Estimates for ideal, clean interfaces

compound; method; remark; ideal work of separation [J m-2]
cubic HfN(100)/monoclinic Y2Si2O7(110) interface; ML-r²SCAN+rVV10; this method failed a lab check: work of separation; 1.45